crystal, space group, system, functional, remark, result
Hf₆InP₂, "P-62m, No. 189", -, ML-DFT (r2SCAN), -, formation energy with spin-orbit coupling -0.7 eV/atom
Mg₂Co₃Sn, "P6₃/mmc, No. 194", -, ML-DFT (r2SCAN), -, interband ε2 (1.25 eV) 33
CuZrVS₄, "Imma, No. 74", -, ML-DFT (r2SCAN), -, lowest plasma frequency 0.9 eV
Ho₂W₃O₁₂, "C2/c, No. 15", -, ML-DFT (r2SCAN), -, vibrational free energy (1000 K) -226 meV/atom
Ac₂MgTiS₆, "P2₁/c, No. 14", -, ML-r2SCAN+rVV10 shifted to the HSE06 gap, -, birefringence at 589 nm 0.14
CeAg2Se3, R3, -, ML-DFT (r2SCAN), -, volume 25 Å³ per atom
Ca3Ni4Bi4, Immm, -, ML-DFT (r2SCAN), -, Debye temperature 215 K
Cs₃Rb₃Pa₂Be₄O₁₂, "P-3m1, No. 164", -, ML-DFT (r2SCAN), -, hole density of states mass 4 m_e
Li₃Pd₄Al, "Im-3m, No. 229", -, ML-DFT (r2SCAN), -, daylight through a 10 nm film 32 %
SnNbTe₂, "P6₃/mmc, No. 194", -, ML-DFT (r2SCAN), -, zero point energy 23 meV/atom
Ba3CuAl3Ge2, P-62m, -, ML-DFT (r2SCAN), -, absorption of a small sphere in water (400 to 700 nm) 15 μm²/μm³
Pr₂NiS₄, "I4/mmm, No. 139", -, ML-r2SCAN+U, 4f moments left out, log moment slope with log volume 0.4
amorphous Te66Si23Al11 oxide, -, -, ML-r2SCAN with HSE06's shift, a learned potential made the glass; this method failed a lab check, refractive index at 633 nm 1.96
Sr8Pd2Ir, C2/m, -, ML-DFT (r2SCAN), -, resistivity times mean free path along best axis 34 ×10⁻¹⁶ Ω m²
BaMgPtIn₃, "Pmma, No. 51", "neutral missing platinum atom (VPt), Pt-rich", ML-DFT (r2SCAN), -, unrelaxed formation energy 2.5 eV
CsAsS₃, "Pban, No. 50", -, ML-r2SCAN+rVV10 shifted to the HSE06 gap, -, refractive index at 589 nm 2.3
Y₆Ge₂SbTe₃, "C2/m, No. 12", -, ML-r2SCAN+rVV10, -, interband ε2 (1 eV) 1.4
HgIrO3, C2/c, "neutral O vacancy, O-rich", ML-DFT (r2SCAN), -, unrelaxed formation energy 2.8 eV
Na₂S₂O₈, "P-1, No. 2", temp. 300 K, ML-DFT (r2SCAN), -, lattice thermal diffusivity 0.6 mm²/s
La₃Cu₃Ge₂, "Cmcm, No. 63", -, ML-DFT (r2SCAN), -, states at Fermi level 0.50 per eV per atom
Eu4Zr4Si5Hg4Ge5, R3m, -, ML-DFT (r2SCAN), -, interband ε2 (5 eV) 10
Ba₃AgIn₂, "Cmmm, No. 65", -, ML-DFT (r2SCAN), -, interband ε2 (1.5 eV) 15
CaGaAlGe, "P-1, No. 2", -, ML-DFT (r2SCAN), -, density 4.1 g/cm³
Hf11Mn4Te3C7, Pmmn, -, ML-DFT (r2SCAN), -, daylight through a 10 nm film 31 %
AgTl₂Bi, "Cmcm, No. 63", -, ML-r2SCAN+rVV10, -, Young's modulus 25 GPa
LaCr4Al8, I4/mmm, -, ML-DFT (r2SCAN), -, spin polarisation of current 2 %
LaYMg₃Au, "P-1, No. 2", -, ML-DFT (r2SCAN), -, daylight through a 10 nm film 28 %
PdPt₄Ag, "P4/mmm, No. 123", -, ML-DFT (r2SCAN), -, sunlight absorbed by an opaque piece 23 %
Ag₂AlO₂, "P-3m1, No. 164", -, ML-DFT (r2SCAN), -, reflectance (550 nm) 24 %
RbHfNaO₃, "Cmcm, No. 63", -, ML-DFT (r2SCAN), -, electron density of states mass 0.5 m_e
Y₆ZnAl, "I4/mmm, No. 139", -, ML-DFT (r2SCAN), -, universal anisotropy index 0.9
MgF2, Fm-3m, (331) surface, ML-r2SCAN+U, -, estimated gap at face 7.2 eV